Surrogate-model predictions

With ML-DFT-HSE06, we obtain for Te_O–V_Hf in Hf1 O2 (Pca21, orthorhombic) (remark: shallow levels aren't counted) a (4+/2+) thermodynamic transition level above the valence band edge of 1.56 eV.
With ML-predicted DFT-HSE06, we obtain for B_C–F_i in 4H-SiC (P63mc, hexagonal) a complex binding energy (> 0 is attractive) for B_C^× + F_i^• ⇌ (B_C–F_i)^• of 2.17 eV.
Calculations on Ge_Ga–Mn_i in hexagonal GaN with ML-predicted DFT-HSE06 yield a complex binding energy (> 0 is attractive) for Ge_Ga^• + Mn_i^× ⇌ (Ge_Ga–Mn_i)^• of 0.06 eV.
Calculations on Sb_i diffusion in corundum Al2O3 (R-3c, rhombohedral) (q=+1) with surrogate DFT-r2SCAN yield a migration barrier of 2.01 eV.